Estimates, from a fitted model

Columns: ML-estimated modulus of compression [GPa]; ML-estimated thermal conductivity [W/m·K]; ML-estimated Debye temperature [kelvin]
Sn2SO6 | 36 3.45 260
SrAgF6 | 39 1.41 240
YbRh2Sb2 | 120 11.5 230
Eu2S3 | 80 1.92 260
In0.36Pt0.64Te2 | 46 1.45 190
Ta0.4Si0.6Se2 | 31 2.40 190
RuNO3 | 57 5.9 340
Ba0.41La0.59FeO2.833 | 140 3.49 440
Rb3FeO3 | 40 1.30 230
Sc2Se3 (scandium(III) selenide) | 56 2.88 300
Ca5O4Cl2 | 75 6.2 460
BaAgTeF | 46 1.09 200
Ba2CuO3 | 100 1.99 330
Ba3MoNbO8.42Sb0.08 | 70 1.16 320
HCaAl3N4 | 130 4.62 680
Ba0.95Ni0.05O | 74 1.41 270
Mg0.99Mn0.01O2H2 | 41 15.7 580
Tl2Se3 (thallium(III) selenide) | 22 0.54 130
K2Pt3S4 | 26 2.76 140
Sb0.25Bi0.75Ag2 | 71 16.1 150
Ge(CN)2 | 23 13.3 310
Al2GeP3 | 72 11.1 440
Co(PO2)2 | 56 3.59 410
Na5S7 | 22 1.59 270
LaIn3Se6 | 50 0.58 210
MgSeO3 | 90 3.07 510
Rb2Mg(CO3)2 (#148) | 50 2.05 360
Ca3ZrF10 | 74 2.08 460
Ca2Nd2NiW2O12 | 150 2.03 420
TbMoSe4Cl | 31 1.25 180
Al0.6Zn0.4 | 77 85 380
Ge4TeO3 | 32 1.86 240